Machine-learning estimates, not calculations

surrogate HSE06 run on baddeleyite-type HfO2, extra, interstitial N atom beside substitutional Cd on the Hf sublattice finished: binding energy (positive if they attract) (Cd_Hf(0) + N_i(+3) → Cd_Hf–N_i(+3)) = 1.21 eV
surrogate HSE06 run on β-Ga2O3, Fe substituting for Ga and an extra N atom between lattice sites on neighbouring sites finished: binding energy for E_F pinned at mid-gap = 0.11 eV